Calculated results with some random noise added

Q: What does approximate HSE06 give for interstitial Fe in silicon?
A: The transition level above valence band (+1/0) is 0.8 eV.

Task: estimate the approximate HSE06 result for a complex of Al substituting for Y and a F atom occupying an O site in bixbyite Y2O3.
Answer: thermodynamic +2/+1 level above the valence band 0.92 eV